Machine-learning estimates, not calculations

* gallium mononitride, nearest-neighbor Y_Ga–Y_Ga pair: ML-HSE06 pair binding energy (Y_Ga⁰ + Y_Ga⁰ → (Y_Ga–Y_Ga)⁰, isolated defects minus complex) -0.11 eV
* α-quartz silicon(IV) oxide (P3221, no. 154), nearest-neighbor V_Si–Sb_Si pair: surrogate HSE06 pair binding energy (neutral pair from neutral constituents, isolated defects minus complex) 3.87 eV
* elemental silicon, nearest-neighbor Mn_i–P_Si pair: estimated HSE06 pair binding energy (P_Si⁺ + Mn_i⁺ → (P_Si–Mn_i)²⁺, isolated defects minus complex) -0.32 eV
* monoclinic hafnium(IV) oxide, nearest-neighbor Fe_i–Sn_Hf pair: surrogate HSE06 pair binding energy (neutral pair from neutral constituents, isolated defects minus complex) 0.24 eV
* indium gallium zinc oxide (P2/m, no. 10), nearest-neighbor Mg_Zn–Ca_Ga pair, alloy with ordered site occupancy: estimated HSE06 pair binding energy (EF at the CBM, isolated defects minus complex) -0.01 eV
* bixbyite diindium trioxide (Ia-3, no. 206), nearest-neighbor H_i–Al_In pair: estimated HSE06 pair binding energy (Al_In⁰ + H_i⁺ → (Al_In–H_i)⁺, isolated defects minus complex) 0.23 eV
* β-gallium sesquioxide (C2/m, no. 12), nearest-neighbor Ga_i–Ga_i pair: estimated HSE06 pair binding energy (EF at midgap, isolated defects minus complex) -2.08 eV
* zinc-blende GaAs (F-43m), Sn on Ga's site next to interstitial F: estimated HSE06 pair binding energy (EF at midgap, isolated defects minus complex) 0.4 eV
* indium monophosphide, nearest-neighbor Ni_i–Mo_In pair: ML-predicted HSE06 pair binding energy (Mo_In⁻ + Ni_i⁰ → (Mo_In–Ni_i)⁻, isolated defects minus complex) 0.38 eV
* hafnium zirconate (Pc, no. 7), nearest-neighbor Y_Zr–Ba_Hf pair, alloy with ordered site occupancy: ML-predicted HSE06 pair binding energy (EF at midgap, isolated defects minus complex) -0.18 eV
* zinc monoxide, nearest-neighbor Sr_Zn–Sc_Zn pair: estimated HSE06 pair binding energy (Sc_Zn⁺ + Sr_Zn⁰ → (Sc_Zn–Sr_Zn)⁺, isolated defects minus complex) 0.06 eV
* alpha-Al2O3 (R-3c), C on Al's site next to Li on Al's site: estimated HSE06 pair binding energy (C_Al⁺ + Li_Al⁺ → (C_Al–Li_Al)²⁺, isolated defects minus complex) 1.34 eV
* aluminium nitride, nearest-neighbor Na_i–Mo_Al pair: ML-estimated HSE06 pair binding energy (Mo_Al⁰ + Na_i⁺ → (Mo_Al–Na_i)⁺, isolated defects minus complex) 0.39 eV
* 4H-SiC (P63mc), interstitial Be next to interstitial N: ML-predicted HSE06 pair binding energy (neutral pair from neutral constituents, isolated defects minus complex) 2.13 eV
* h-BN (P63/mmc), B on N's site next to Ge on B's site: ML-HSE06 pair binding energy (neutral pair from neutral constituents, isolated defects minus complex) 2.73 eV
* tetragonal strontium titanium trioxide, nearest-neighbor Zn_Sr–Mg_Ti pair: estimated HSE06 pair binding energy (Mg_Ti⁰ + Zn_Sr⁰ → (Mg_Ti–Zn_Sr)⁰, isolated defects minus complex) 0.42 eV